At the ML-DFT (r2SCAN) level, the neutral point defect V(Al) in Si5Al3 (Cmmm, #65) (in the aluminum-rich limit) shows an energy of formation with atoms fixed at their unrelaxed positions of 1.1 eV. At the ML-DFT (r2SCAN) level, the neutral point defect V(In) in In2GaP3 (Cc, #9) (in the indium-rich limit) shows an energy of formation with atoms fixed at their unrelaxed positions of 4.8 eV. At the ML-r2SCAN+U level, a neutral Y vacancy in YFeO2 (P4/mmm) (Y-rich) shows an energy of formation with atoms fixed at their unrelaxed positions of 7 eV. According to ML-r2SCAN+U, the neutral point defect V(Sr) in NbSr2O4 (I4/mmm, #139) (in the strontium-rich limit) has an energy of formation with atoms fixed at their unrelaxed positions of 3.7 eV. At the ML-DFT (r2SCAN) level, the neutral point defect V(O) in Ru4Sr3CdO12 (Im-3, #204) (in the oxygen-rich limit) shows an energy of formation with atoms fixed at their unrelaxed positions of 4.0 eV. At the ML-DFT (r2SCAN) level, a neutral O vacancy in La2TiIrI3O5 (P2/c) (O-rich) shows an energy of formation with atoms fixed at their unrelaxed positions of 5 eV. At the ML-DFT (r2SCAN) level, the neutral point defect V(Ca) in CaP (Cmcm, #63) (in the calcium-rich limit) shows an energy of formation with atoms fixed at their unrelaxed positions of 4.2 eV. At the ML-DFT (r2SCAN) level, a neutral Ga vacancy in Ba3GaN3 (P63/m) (Ga-rich) shows an energy of formation with atoms fixed at their unrelaxed positions of 6 eV. At the ML-DFT (r2SCAN) level, the neutral point defect Vac(V) in W2Zn7V4O23 (C2/c, #15) (in the vanadium-rich limit) shows an energy of formation with atoms fixed at their unrelaxed positions of 17 eV. According to ML-r2SCAN+rVV10, a neutral O vacancy in Sr2BiAlO5 (Cmc21) (O-rich) has an energy of formation with atoms fixed at their unrelaxed positions of 5.1 eV. At the ML-r2SCAN+rVV10 level, a neutral Te vacancy in GaTe (Fm-3m) (Te-rich) shows an energy of formation with atoms fixed at their unrelaxed positions of 1.8 eV. According to ML-DFT (r2SCAN), a neutral B vacancy in Y3Mg3PdB2 (P-62m) (B-rich) has an energy of formation with atoms fixed at their unrelaxed positions of 1.3 eV. According to ML-DFT (r2SCAN), the neutral point defect V(Mg) in Cr2MgC (P63/mmc, #194) (in the magnesium-rich limit) has an energy of formation with atoms fixed at their unrelaxed positions of 1.9 eV. According to ML-DFT (r2SCAN), the neutral point defect V(Ir) in Ir12RuCo3 (P63/m, #176) (in the iridium-rich limit) has an energy of formation with atoms fixed at their unrelaxed positions of 1.9 eV. At the ML-DFT (r2SCAN) level, the neutral point defect V(Se) in HfCuTlSe3 (Pnma, #62) (in the selenium-rich limit) shows an energy of formation with atoms fixed at their unrelaxed positions of 3.5 eV. According to ML-DFT (r2SCAN), the neutral point defect Vac(P) in V3P (I-4, #82) (in the phosphorus-rich limit) has an energy of formation with atoms fixed at their unrelaxed positions of 4.6 eV. At the ML-DFT (r2SCAN) level, the neutral point defect V(Fe) in Fe9Sc2Y (R-3m, #166) (in the iron-rich limit) shows an energy of formation with atoms fixed at their unrelaxed positions of 2.0 eV. According to ML-DFT (r2SCAN), a neutral Sr vacancy in SrTa4Si6 (C2/c) (Sr-rich) has an energy of formation with atoms fixed at their unrelaxed positions of 2.9 eV. At the ML-DFT (r2SCAN) level, the neutral point defect V(Bi) in BiSm3O6 (R-3, #148) (in the bismuth-rich limit) shows an energy of formation with atoms fixed at their unrelaxed positions of 8 eV. At the ML-DFT (r2SCAN) level, the neutral point defect V(Se) in NbCu3Se4 (P-43m, #215) (in the selenium-rich limit) shows an energy of formation with atoms fixed at their unrelaxed positions of 4.4 eV. According to ML-DFT (r2SCAN), the neutral point defect V(Sb) in Sr2SiSb4 (I-42d, #122) (in the antimony-rich limit) has an energy of formation with atoms fixed at their unrelaxed positions of 1.3 eV. At the ML-DFT (r2SCAN) level, a neutral La vacancy in LaW2Zn20 (Fd-3m) (La-rich) shows an energy of formation with atoms fixed at their unrelaxed positions of 3.9 eV. At the ML-DFT (r2SCAN) level, the neutral point defect V(Se) in Cu3GeSe4 (I-42m, #121) (in the selenium-rich limit) shows an energy of formation with atoms fixed at their unrelaxed positions of 2.5 eV. At the ML-DFT (r2SCAN) level, the neutral point defect V(O) in Hf8OCl2 (C2/m, #12) (in the oxygen-rich limit) shows an energy of formation with atoms fixed at their unrelaxed positions of 6 eV. At the ML-DFT (r2SCAN) level, the neutral point defect V(As) in ZnSiAs2 (I-42d, #122) (in the arsenic-rich limit) shows an energy of formation with atoms fixed at their unrelaxed positions of 3.6 eV. At the ML-DFT (r2SCAN) level, a neutral Nb vacancy in Nb2Fe2BPN (I4/mmm) (Nb-rich) shows an energy of formation with atoms fixed at their unrelaxed positions of 3.2 eV. According to ML-DFT (r2SCAN), the neutral point defect V(Lu) in Cu3AlScLu3 (Pmm2, #25) (in the lutetium-rich limit) has an energy of formation with atoms fixed at their unrelaxed positions of 2.7 eV. According to ML-DFT (r2SCAN), a neutral Mg vacancy in YMgIn (P-62m) (Mg-rich) has an energy of formation with atoms fixed at their unrelaxed positions of 1.6 eV. According to ML-r2SCAN+rVV10, the neutral point defect V(Te) in Hg3Sr3Te5 (P-3m1, #164) (in the tellurium-rich limit) has an energy of formation with atoms fixed at their unrelaxed positions of 2.7 eV. According to ML-DFT (r2SCAN), a neutral In vacancy in In3Ni2Pt2Ge4 (Immm) (In-rich) has an energy of formation with atoms fixed at their unrelaxed positions of 1.4 eV. According to ML-r2SCAN+rVV10, a neutral S vacancy in FeS (P4/nmm) (S-rich) has an energy of formation with atoms fixed at their unrelaxed positions of 3.9 eV. According to ML-DFT (r2SCAN), the neutral point defect V(Bi) in BiGa5La5 (P-6m2, #187) (in the bismuth-rich limit) has an energy of formation with atoms fixed at their unrelaxed positions of 3.5 eV.